GaPSb (18.75% Sb)/MgSSe (6.25% Se) heterojunction, (110) orientation, at the in-plane lattice constant of Ge by ML-HSE06 + spin-orbit coupling (remark: this method failed a lab check) => conduction band offset E_c(second layer) − E_c(first layer) 0.3 eV
In0.5625Al0.1875Ga0.25As/In0.5625Al0.4375As0.6875Sb0.3125 heterojunction, (001) orientation, at the in-plane lattice constant of InP by ML-HSE06 + spin-orbit coupling (remark: this method failed a lab check) => conduction band offset E_c(second layer) − E_c(first layer) 0.4 eV
In0.375Ga0.625As0.6875Sb0.3125/InP heterojunction, (001) orientation, at the in-plane lattice constant of GaAs by ML-HSE06 + spin-orbit coupling (remark: this method failed a lab check) => conduction band offset E_c(second layer) − E_c(first layer) 0.0 eV
In0.5625Al0.4375P/AlAs0.875P0.125 on GaAs0.3125Sb0.6875(001) by ML-HSE06 + spin-orbit coupling (remark: this method failed a lab check) => conduction band offset E_c(second layer) − E_c(first layer) -0.1 eV
AlAsP (37.5% P)/AlGaAs (68.75% Al) heterojunction, (001) orientation, at the in-plane lattice constant of GaAs by ML-HSE06 + spin-orbit coupling (remark: this method failed a lab check) => conduction band offset E_c(second layer) − E_c(first layer) 0.3 eV
InGaAs (50% In)/In0.25Al0.75As0.625Sb0.375 heterojunction, (001) orientation, at the in-plane lattice constant of InP by ML-HSE06 + spin-orbit coupling (remark: this method failed a lab check) => conduction band offset E_c(second layer) − E_c(first layer) 1.0 eV
In0.0625Al0.125Ga0.8125As/ZnMgSe (81.25% Zn) heterojunction, (001) orientation, at the in-plane lattice constant of GaAs by ML-HSE06 + spin-orbit coupling (remark: this method failed a lab check) => conduction band offset E_c(second layer) − E_c(first layer) 0.1 eV
Al0.25Ga0.75As0.6875Sb0.3125/AlAs heterojunction, (001) orientation, at the in-plane lattice constant of AlAs0.6875Sb0.3125 by ML-HSE06 + spin-orbit coupling (remark: this method failed a lab check) => conduction band offset E_c(second layer) − E_c(first layer) 0.0 eV